Estimates, from a fitted model

Columns: ML-estimated longitudinal sound velocity [km/sec]; ML-estimated thermal conductivity [W/(m K)]; ML-estimated volume modulus [GPa]
Ce2Mn3Cu9Sb7, 4.06 3.3 75
MoPdAs (Pnma), 5.01 4.3 178
Cu2Ga0.02Ge0.98Se3, 3.69 1.7 51
FeZrNi2Ca2, 4.66 11 71
In1.13Ga0.87O3, 6.6 16 196
Mn0.74Fe0.18Mg0.08Al1.74B0.25O4, 8.6 5.2 190
Eu0.7Ca0.3, 2.40 3.8 13.2
Mo2SiC, 7.1 28 250